A fitted model's guesses for possibly hypothetical materials.

At the ML-r2SCAN meta-GGA level, glassy MgO–ZnO–Al$_2$O$_3$ (45.5 mol% MgO, 40.9 mol% ZnO, 13.6 mol% Al$_2$O$_3$) (remark: a learned potential made the glass) shows a static dielectric constant of 10.2.